Learned estimates of DFT results.

amorphous germanium-silicon-arsenic (21 at.% Ge, 46 at.% Si and 33 at.% As) by ML-r2SCAN+rVV10 (remark: a learned potential made the glass) => ΔE_form 0.07 eV/atom
Fe (110)/polar orthorhombic hafnia-structured HfO2 (210) interface by ML-r2SCAN+rVV10 (remark: this method failed a lab check) => interfacial cleavage energy 1.69 J m⁻²
amorphous Si23.7Ta5.7P4O56.6N10 by ML-r2SCAN+rVV10 (remark: a learned potential made the glass) => Young modulus 82 GPa
cubic CdF2 (110)/cuprite Cu2O (110) heterojunction by ML-r2SCAN+rVV10 with HSE06 band edges => valence-band edge of CdF2 above that of Cu2O -3.94 eV
Ag7V8N24 (P1) by ML-DFT (r2SCAN) => heat of formation -0.17 eV/atom
BeO6Si2Zn (Ibam, #72) by ML-DFT (r2SCAN) => static dielectric constant 5.71
body-centered cubic W (110)/orthorhombic InS (010) interface by ML-r2SCAN+rVV10 (remark: this method failed a lab check) => work of separation (WoS) 3.00 J m⁻²
As4Mg (P4_12_12, #92), Ge substitutional on As (Ge_As), under the most favorable growth conditions for the defect by ML-r2SCAN with HSE06 band edges (remark: further charges may be stable) => formation energy (EF = Eg/2) 0.45 eV
Cs4OBr2 (I4/mmm), (105) surface by ML-DFT (r2SCAN) => VBM depth below vacuum 2.18 eV
Al2CaO6Th (Pmc2_1, #26) by ML-DFT (r2SCAN) => incompressibility 200 GPa
Bi6S12SbY (P-1, #2) by ML-r2SCAN+rVV10 => heat of formation -0.66 eV/atom
amorphous gallium-germanium-tellurium (13 at.% Ga, 19 at.% Ge and 68 at.% Te) by ML-hybrid DFT (HSE06) (remark: a learned potential made the glass) => estimated bandgap energy with band tails omitted 1.29 eV
CaNi2Sn4Y (Amm2, #38) by ML-DFT (r2SCAN) => incompressibility 78 GPa
IrRuSnY (F-43m, #216) by ML-DFT (r2SCAN) => heat of formation -0.55 eV/atom
O5Y2 (Pnma, #62) by ML-DFT (r2SCAN) => heat of formation -2.60 eV/atom
MoO7RbTc(010) slab (Pmn2_1, #31) by ML-r2SCAN+U+rVV10 => VBM depth below vacuum 7.25 eV
Bi (0001)/MgSiN2 (100) interface by ML-r2SCAN+rVV10 with HSE06 band edges => electron Schottky barrier 3.26 eV
Ge5As2Se8 (P-3m1), Se migration by the vacancy mechanism, path: the easiest by ML-r2SCAN+rVV10 on a learned potential's paths => activation barrier for hopping 0.98 eV
Li10P4Pd2S19Sb (P2_1, #4) by ML-DFT (r2SCAN) => incompressibility 29.4 GPa
amorphous SiO2/HfO2 with a mixed-oxide dipole layer (50% Tl, 50% Yb) by ML-DFT (r2SCAN) (remark: a learned potential made the glass; this method failed a lab check; the HfO2 is largely crystalline) => Vt shift -0.759 V
AuErO3 (P2_1/m, #11) by ML-DFT (r2SCAN) (remark: without LO-TO splitting) => highest-frequency Γ mode without LO–TO splitting 673 cm-1
hexagonal NaO (0001)/normal spinel MgIn2S4 (100) heterojunction by ML-r2SCAN+rVV10 with HSE06 band edges => valence-band edge of NaO above that of MgIn2S4 0.95 eV
CdTe/CdS heterostructure, strained to CdTe (110) by ML-HSE06 with spin–orbit coupling (remark: this method failed a lab check) => valence-band edge of CdTe above that of CdS 0.75 eV
a-ZrO2 with a crystalline Zr3TaC4 metal gate, interfacial oxygen 4.5 nm⁻² by ML-DFT (r2SCAN) (remark: a learned potential made the glass) => work of adhesion Wad for rigid separation 3.82 J m⁻²
KTa0.5Sb0.5O3/BiAl0.25Sc0.75O3 on SrTiO3(001) by an ML model of a dielectric-dependent hybrid with spin–orbit coupling (remark: this method failed a lab check) => valence-band edge of KTa0.5Sb0.5O3 above that of BiAl0.25Sc0.75O3 -1.53 eV
Ga0.5625In0.4375P/In0.5Al0.0625Ga0.4375As heterostructure, strained to InP (001) by ML-HSE06 with spin–orbit coupling (remark: this method failed a lab check) => valence-band edge of In0.4375Ga0.5625P above that of In0.5Al0.0625Ga0.4375As -0.20 eV
Bi (elemental bismuth) (R-3m, #166), dilute Al dopant by ML-r2SCAN+rVV10 => impurity solution energy relative to its pure element 0.83 eV
a-Nb0.9B0.1O2.4/GaN by ML-r2SCAN with hybrid band edges (remark: a learned potential made the glass; this method failed a lab check) => electron barrier height 0.77 eV
In2TeO6 (indium tellurate) (I-43m, #217), neutral vacant In site (Va_In), In-rich by ML-DFT (r2SCAN) => formation energy 9.02 eV
monoclinic PbTi3O7 (100)/α-Ge3N4 (10-10) heterojunction by ML-r2SCAN+rVV10 with HSE06 band edges => valence-band edge of PbTi3O7 above that of Ge3N4 -0.63 eV
AsCO3(201) slab (Pnma, #62) by ML-r2SCAN+rVV10 => VBM depth below vacuum 6.49 eV
Au2GeAl (C2/m) by ML-DFT (r2SCAN) => incompressibility 100 GPa